formula; method; interface dipole potential [eV]
TiS2(0001) grown on CaZn2P2(0001); ML-r2SCAN+rVV10; 1.2
MoC(10-10) grown on LaSF(001), fit 2; ML-r2SCAN+rVV10; 0.7
P42/mnm TiO2(100) on R-3m Ba3V2O8(01-12); ML-r2SCAN+rVV10; 1.9
CaTe(100) grown on cubic ZnS(110); ML-r2SCAN+rVV10; -0.9
ZnRh2O4(110) grown on ε-GaSe(0001); ML-r2SCAN+rVV10; 0.5
InPS4(100) grown on Cu2HgGeS4(103); ML-r2SCAN+rVV10; 0.1
Al4CO4(010) grown on SrS(100), fit 2; ML-r2SCAN+rVV10; 1.2
InGaSb2(100) [zincblende (110)] grown on Ba2SnO4(001); ML-r2SCAN+rVV10; 2.4
BaGeO3(001) grown on AlInAs2(001) [zincblende (100)]; ML-r2SCAN+rVV10; -1.8
Pm-3m KTaO3(100) on C2/m Al2O3(100); ML-r2SCAN+rVV10; -2.7
ZrTe3(001) grown on LaOS(110); ML-r2SCAN+rVV10; 1.6
SiO2(110) (I-42d) grown on Zn3P2(100); ML-r2SCAN+rVV10; 2.0
YF3(101) grown on AgCl(100); ML-r2SCAN+rVV10; 0.2
FePd(101) grown on Bi2Te2Se(0001); ML-r2SCAN+rVV10; 0.5
Rh2P(111) grown on LaScO3(001); ML-r2SCAN+rVV10; 1.0
cubic CdS(110) grown on KN3(112); ML-r2SCAN+rVV10; 1.6
cubic SrZrO3(110) grown on CaCO3(10-14); ML-r2SCAN+rVV10; 0.2
AlAs(110) grown on BiF3(010); ML-r2SCAN+rVV10; 0.3
MgB2(10-11) grown on Si(111); ML-r2SCAN+rVV10; -1.2
La3TaO7(110) grown on hexagonal Si3N4(10-10), fit 2; ML-r2SCAN+rVV10; -2.9
ZnV2O6(10-1) grown on ZrOS(110); ML-r2SCAN+rVV10; 0.0
CaO(100) grown on BaSnO3(110), fit 3; ML-r2SCAN+rVV10; -0.7
IrSb3(110) grown on CuBS2(101); ML-r2SCAN+rVV10; -0.3
Cu2ZnSiS4(010) grown on La2O2Te(103); ML-r2SCAN+rVV10; 0.8
SrGd2O4(001) grown on rhombohedral BaTiO3(11-20); ML-r2SCAN+rVV10; -0.2
body-centered cubic W(110) grown on AlP(110); ML-r2SCAN+rVV10; 0.6
LiCl(100) grown on SrAgP(0001), fit 3; ML-r2SCAN+rVV10; -0.1
MgGeAs2(001) grown on Ba2MgWO6(100); ML-r2SCAN+rVV10; 1.6
Zn2SnO4(010) [spinel (110)] grown on RuP2(010); ML-r2SCAN+rVV10; -0.7
K2Se3(110) grown on LaTaO4(100); ML-r2SCAN+rVV10; -0.2
Nb2AlC(0001) grown on Cu2CdGeSe4(001); ML-r2SCAN+rVV10; 0.0
Cu3Ge(100) grown on NaCl(100), fit 3; ML-r2SCAN+rVV10; 0.7